Estimates for ideal, clean interfaces

## pentamolybdenum trisilicide (101) [I4/mcm]/dinickel silicide (001) [Pnma] interface
surrogate r²SCAN+rVV10 results
work of separation: 4.29 J/m²

## molybdenum disilicide (001) [I4/mmm]/strontium telluride (100) [Fm-3m] interface
surrogate r²SCAN+rVV10 results
remark: this method failed a lab check: work of separation
work of separation: 0.72 J/m²

## zirconia (100) [P4_2/nmc]/CdZnTe2 (112) [P-4m2] [zincblende (110)] interface
surrogate r²SCAN+rVV10 results
work of separation: 0.66 J/m²

## potassium magnesium fluoride (110) [Pm-3m]/BiAlO3 (11-20) [R3c] interface
surrogate r²SCAN+rVV10 results
work of separation: 2.14 J/m²